Estimates, from a fitted model

Columns: ML-estimated linear thermal expansion coefficient [10⁻⁶/K]; ML-estimated bulk modulus [GPa]; ML-estimated atomic volume [Å³]; ML-estimated shear modulus [GPa]
Hg$_3$N 23.9 42 21.4 12.6
Mn$_{0.9}$Si$_{0.1}$ 15.4 120 12.32 80
BaGeN$_2$ 9.1 100 16.29 44.2
Ni$_{0.96}$Mn$_{0.04}$Te$_6$O$_{13}$ 14.7 55 14.12 29.6
SnAl$_6$Te$_{10}$ 11.5 25 32.4 13.7
AlFO 7.5 160 9.65 108
TiGa$_2$ 14.3 110 15.83 70
Lu$_{0.9}$Y$_{0.1}$ 9.7 47 29.7 28.1
Mo$_{0.34}$Mn$_{0.66}$ 12.9 190 13.01 99
ZrCr$_2$Se$_8$ 11.8 35 22.7 19.8
Ti$_{13}$Ca$_4$O$_{30}$ 10.0 160 11.33 73
Pd$_{0.04}$Ge$_{0.96}$ 11.8 71 20.6 38.3
SiAg$_{21}$P$_3$S$_{20}$ 17.8 44 20.5 11.6
Cr$_5$Sr$_3$Ba$_6$O$_{24}$ 15.0 65 15.53 27.6
Li$_3$Se$_4$ 27.3 26 20.6 13.0
MnCs$_3$F$_5$ (I4/mcm, #140) 27.5 28 22.5 12.4
BiRu$_2$ 10.6 170 17.32 54
Ga$_2$Cu$_3$Ge$_3$O$_{12}$ 6.4 140 10.81 63
La0.94Lu0.06MnO3.15 12.0 130 12.00 69
K$_2$As$_4$O$_{11}$ 11.7 65 13.67 38.1
Mn$_{0.33}$Rh$_{1.67}$ 9.5 230 13.87 128
RbAgSn2 27.7 21 33.8 10.5
NiMnGeO$_4$ 8.3 160 10.87 64
V$_3$Sm$_4$ClO$_{13}$ 7.0 100 14.86 42.1
GaTmO$_3$ 8.8 190 11.73 86
Ba0.9Cd0.1LiF2.8O0.1 26.0 69 13.19 38.6
Nb$_4$SiAu$_4$ 9.7 200 16.78 75
LiIn$_{0.85}$Co$_{0.15}$O$_2$ 16.3 120 10.54 58
ScBr$_3$ 23.6 15 30.5 10.0
GaMn5 18.3 120 13.06 68
Ca$_2$SbO$_3$N 12.7 69 15.37 33.4
CdNb$_2$P$_6$O$_{21}$ 9.0 42 14.07 32.7